Machine-learning estimates, not calculations

Compound & Theory & Remark & Result \\
\hline
Fm-3m Rb2PtCl6(110) on Fm-3m Cs2SnCl6(110) & ML-r2SCAN+rVV10 & - & work of interfacial separation 0.35 J/m^2 \\
Fm-3m Co2MnSi(110) on C2/m In2Ge2O7(110) & ML-r2SCAN+rVV10 & this method failed a lab check: work of separation & work of interfacial separation 1.55 J/m^2 \\
tetragonal Ca$_{4}$As$_{2}$O(103) with a hexagonal Ti(10$\bar{1}$0) overlayer & ML-r2SCAN+rVV10 & this method failed a lab check: work of separation & work of interfacial separation 2.13 J/m^2 \\
In(101) on a TaN(10$\bar{1}$1) (ε-TaN structure) substrate & ML-r2SCAN+rVV10 & this method has passed no lab check, and failed one on pairs that react & work of separation (WoS) 1.68 J/m^2 \\
tetragonal TaP(001) with an orthorhombic NiSi(001) overlayer & ML-r2SCAN+rVV10 & - & work of interfacial separation 4.47 J/m^2 \\
rhombohedral CaCN$_{2}$(01$\bar{1}$2) with a cubic Mg$_{2}$Ge(110) overlayer & ML-r2SCAN+rVV10 & - & work of interfacial separation 0.65 J/m^2 \\
I4/mmm In(110) on I41/amd Sn(100) & ML-r2SCAN+rVV10 & - & work of interfacial separation 0.93 J/m^2 \\
I-42d ZnGeAs2(110) on Fm-3m RbCl(110) & ML-r2SCAN+rVV10 & - & work of interfacial separation 0.28 J/m^2 \\
Fm-3m CaSe(100) on R-3m Cs2O(0001) & ML-r2SCAN+rVV10 & - & work of interfacial separation 0.25 J/m^2 \\
rhombohedral Ba$_{2}$NF(0001) with a tetragonal Ba$_{2}$SnO$_{4}$(001) overlayer & ML-r2SCAN+rVV10 & - & work of interfacial separation 0.4 J/m^2 \\
P4/mmm TaRu(110) on P4/nmm PrOI(001) & ML-r2SCAN+rVV10 & this method failed a lab check: work of separation & work of interfacial separation 0.44 J/m^2 \\
Ni(111) on a PdCoO$_{2}$(01$\bar{1}$2) (delafossite structure) substrate & ML-r2SCAN+rVV10 & this method has passed no lab check, and failed one on pairs that react & work of separation (WoS) 2.67 J/m^2 \\
tetragonal AgInS$_{2}$(110) with a tetragonal Nb$_{4}$O$_{5}$(100) overlayer & ML-r2SCAN+rVV10 & this method failed a lab check: work of separation & work of interfacial separation 2.08 J/m^2 \\
orthorhombic NiSb$_{2}$(010) with a hexagonal TaS$_{2}$(0001) overlayer & ML-r2SCAN+rVV10 & - & work of interfacial separation 0.59 J/m^2 \\
hexagonal GaN(0001)A with a trigonal MgO$_{2}$H$_{2}$(0001) overlayer & ML-r2SCAN+rVV10 & - & work of interfacial separation 0.72 J/m^2 \\
Be(0001) on an In$_{2}$O$_{3}$(01$\bar{1}$2) (corundum structure) substrate & ML-r2SCAN+rVV10 & this method failed a lab check: a work of adhesion's change between two substrates & work of separation (WoS) 2.02 J/m^2 \\
Fm-3m Co(111) on Fm-3m CoSi2(111) & ML-r2SCAN+rVV10 & - & work of interfacial separation 4.1 J/m^2 \\
hexagonal KSnAs(10$\bar{1}$0) with an orthorhombic In$_{4}$Se$_{3}$(010) overlayer & ML-r2SCAN+rVV10 & - & work of interfacial separation 0.46 J/m^2 \\
cubic Pt(110) with a tetragonal Mn$_{2}$Au(103) overlayer & ML-r2SCAN+rVV10 & - & work of interfacial separation 4.18 J/m^2 \\
CuZn(110) on InTaO4(010) (wolframite structure) & ML-r2SCAN+rVV10 & this method failed a lab check: a work of adhesion's change between two substrates & work of separation (WoS) 1.43 J/m^2 \\
P3121 Se(10-10) on P-3m1 TiS2(0001) & ML-r2SCAN+rVV10 & - & work of interfacial separation 0.28 J/m^2 \\
Fd-3m La2Zr2O7(110) on Pnma GdAlO3(100) & ML-r2SCAN+rVV10 & - & work of interfacial separation 1.23 J/m^2 \\
P-4m2 CdZnTe2(112) [zincblende (110)] on I-42d AgGaTe2(110) & ML-r2SCAN+rVV10 & - & work of interfacial separation 0.82 J/m^2 \\
tetragonal BaS$_{3}$(100) with a cubic FeCo(110) overlayer & ML-r2SCAN+rVV10 & this method failed a lab check: work of separation & work of interfacial separation 2.65 J/m^2 \\
P63/mmc PdTe(10-10) on P63/mmc Ti3Al(0001) & ML-r2SCAN+rVV10 & - & work of interfacial separation 2.63 J/m^2 \\
P42/mnm CrO2(100) on Pm-3m TiRu(100) & ML-r2SCAN+rVV10 & - & work of interfacial separation 4.45 J/m^2 \\
hexagonal Ru(10$\bar{1}$0) with a hexagonal TaB$_{2}$(10$\bar{1}$2) overlayer & ML-r2SCAN+rVV10 & - & work of interfacial separation 4.69 J/m^2 \\
cubic K(100) with a cubic ZrB$_{12}$(100) overlayer & ML-r2SCAN+rVV10 & - & work of interfacial separation 1.44 J/m^2 \\
orthorhombic MoO$_{3}$(100) with a cubic Rh(100) overlayer & ML-r2SCAN+rVV10 & this method failed a lab check: work of separation & work of interfacial separation 1.3 J/m^2 \\
orthorhombic Ir$_{3}$Si$_{4}$(100) with a cubic TiRe(111) overlayer & ML-r2SCAN+rVV10 & - & work of interfacial separation 5.18 J/m^2 \\
trigonal Ta$_{2}$C(01$\bar{1}$1) with a cubic LaMg(111) overlayer & ML-r2SCAN+rVV10 & - & work of interfacial separation 2.41 J/m^2 \\
hexagonal Nb$_{2}$AlC(0001) with a cubic Pd$_{3}$Sn(111) overlayer & ML-r2SCAN+rVV10 & - & work of interfacial separation 4.24 J/m^2 \\